Estimates from a network trained on simulations for materials that may not exist (not first-principles results)

According to ML-DFT (r2SCAN), strontium tellurate (I41/a, #88) has a low-frequency dielectric constant of 9.1.
According to ML-DFT (r2SCAN), Hf2Ta6C3N4 (P4332, #212) has a shear modulus μ of 171 GPa.